At the ML-r2SCAN+U+rVV10 level, BaSr2Mn3Al6O18 (Pc) shows an energy of the lowest non-ferromagnetic order relative to the ferromagnetic state of -4 meV per magnetic atom.
According to ML-r2SCAN meta-GGA, Co4Mn3AuS8 (P-4) has an energy of the lowest non-ferromagnetic order relative to the ferromagnetic state of -169 meV per magnetic atom.